Machine-learning estimates, not calculations

ML-estimated HSE06 run on monoclinic HfO2 (space group P21/c), nearest-neighbour pair of P occupying one Hf site and one Sr atom in place of a host Hf atom finished: complex binding energy, P_Hf(-3) + Sr_Hf(-2) → P_Hf–Sr_Hf(-5) = -0.68 eV